A fitted model's guesses.

With ML-r²SCAN+rVV10, we obtain for (NH4)2HNbO4 (No. 14) an effective mass of a hole (m*h) of 11 m0.

Calculations on KNiInCl6 (potassium nickel indium chloride) (No. 149) with ML-r²SCAN+U+rVV10 yield an effective mass of a hole (m*h) of 8 m0.

Calculations on K2LiCrBr6 (R3) with ML-r²SCAN+U+rVV10 yield an effective mass of a hole (m*h) of 4 m0.

With ML-r²SCAN, we obtain for MgV2Ir3Sb3 (magnesium vanadium iridium antimonide) (No. 9) an effective mass of a hole (m*h) of 1.8 m0.

Calculations on IrSbS3 (No. 62) with ML-r²SCAN yield an effective mass of a hole (m*h) of 0.7 m0.

With ML-r²SCAN, we obtain for Mg3Sr4(BO3)3F5 (No. 7) an effective mass of a hole (m*h) of 7 m0.

Calculations on Ba2Lu(BO3)2Cl (No. 11) with ML-r²SCAN yield an effective mass of a hole (m*h) of 3 m0.

Calculations on B5As2O10Cl (C2/m) with ML-r²SCAN yield an effective mass of a hole (m*h) of 5 m0.

Calculations on CsMnRhCl6 (cesium manganese rhodium chloride) (No. 149) with ML-r²SCAN+U+rVV10 yield an effective mass of a hole (m*h) of 14 m0.

Calculations on SrLa2S2F4 (No. 139) with ML-r²SCAN yield an effective mass of a hole (m*h) of 0.9 m0.

With ML-r²SCAN, we obtain for TlY(SeO3)2 (No. 15) an effective mass of a hole (m*h) of 2.8 m0.

With ML-HSE06 with spin-orbit coupling where it matters, averaged at 300 K, over all directions, we obtain for NaAlSi2As4 (No. 82) a ⟨mh*⟩ (HSE06) of 0.5 m0.

Calculations on Li2Si3AuC6 (No. 2) with ML-r²SCAN yield an effective mass of a hole (m*h) of 0.8 m0.

Calculations on AcMnIrO6 (actinium manganese iridium oxide) (No. 149) with ML-r²SCAN+U yield an effective mass of a hole (m*h) of 5 m0.

Calculations on Ba7Ca2V2In2O18 (No. 147) with ML-r²SCAN yield an effective mass of a hole (m*h) of 5 m0.

With ML-r²SCAN, we obtain for Ba5(PO4)3F (barium fluoride phosphate) (No. 176) an effective mass of a hole (m*h) of 11 m0.

With ML-r²SCAN, we obtain for Pb4SrF10 (lead strontium fluoride) (No. 166) an effective mass of a hole (m*h) of 5 m0.

With ML-r²SCAN, we obtain for CuLa5S8 (copper lanthanum sulfide) (No. 216) an effective mass of a hole (m*h) of 5 m0.

Calculations on Ba3AlSb3 (barium aluminum antimonide) (No. 160) with ML-r²SCAN+rVV10 yield an effective mass of a hole (m*h) of 0.6 m0.

With ML-r²SCAN+rVV10, we obtain for C14H14O5 (No. 2) an effective mass of a hole (m*h) of 9 m0.

Calculations on Sb6FeO8(SO4)2 (No. 5) with ML-r²SCAN+U yield an effective mass of a hole (m*h) of 15 m0.

Calculations on K4B9Te9 (No. 160) with ML-r²SCAN yield an effective mass of a hole (m*h) of 1.9 m0.

Calculations on KRbMnCoO2 (P-1) with ML-r²SCAN yield an effective mass of a hole (m*h) of 10 m0.

Calculations on Tl3SO3F3 (Immm) with ML-r²SCAN yield an effective mass of a hole (m*h) of 2.1 m0.

Calculations on Ti3MnZn3In3Br18F4 (P-1) with ML-r²SCAN+U yield an effective mass of a hole (m*h) of 7 m0.

With ML-r²SCAN+rVV10, we obtain for C12H11ClO4Se (No. 2) an effective mass of a hole (m*h) of 7 m0.

Calculations on the Ti-Ir-In-Bi compound Ti2Ir2InBi (No. 122) with ML-r²SCAN yield an effective mass of a hole (m*h) of 1.0 m0.

Calculations on PbSi3O8 (No. 154) with ML-r²SCAN yield an effective mass of a hole (m*h) of 9 m0.

Calculations on MgHgCd2S4 (magnesium mercury cadmium sulfide) (No. 121) with ML-r²SCAN yield an effective mass of a hole (m*h) of 1.0 m0.

Calculations on KB3Se5 (No. 33) with ML-r²SCAN yield an effective mass of a hole (m*h) of 2.4 m0.

Calculations on LaTm3S6 (lanthanum thulium sulfide) (No. 11) with ML-HSE06 with spin-orbit coupling where it matters, averaged at 300 K, over all directions yield a ⟨mh*⟩ (HSE06) of 0.7 m0.

Calculations on CaHPO4·2H2O (No. 9) with ML-r²SCAN yield an effective mass of a hole (m*h) of 15 m0.